Estimated by a model fitted to DFT

P63/mmc TaS2(0001) on Imma Ca3GeO(110) by ML-predicted r²SCAN+rVV10 (remark: this method failed a lab check: work of separation) => work of separation 1.75 J/m2
cubic Mo(110)/tetragonal NiSi3P4(102) by ML-predicted r²SCAN+rVV10 (remark: this method failed a lab check: work of separation) => work of separation 3.27 J/m2
tetragonal TaRu(101)/cubic LaNi2(110) by ML-predicted r²SCAN+rVV10 => work of separation 3.77 J/m2
rhombohedral Y2C(0001)/orthorhombic NiSb2(101) by ML-predicted r²SCAN+rVV10 => work of separation 2.63 J/m2